Machine-learning estimates, not calculations

Zr(0001) on Si3Ge(112) [diamond structure (110)] / ML-estimated r²SCAN+rVV10 (remark: this method failed a lab check: work of separation) / work of separation 3.6 J m-2
Ir2P(100) on Cu3TaSe4(110) / ML-estimated r²SCAN+rVV10 (remark: this method failed a lab check: work of separation) / work of separation 1.57 J m-2